{"compound": "BaGeSe3", "space_group": "C2/m", "system": "thallium substituting for germanium (TlGe), in the growth that favours it most", "method": "ML-r2SCAN with HSE06 band edges", "remark": "further charges may be stable", "E_form (EF at midgap) [eV]": 0.92}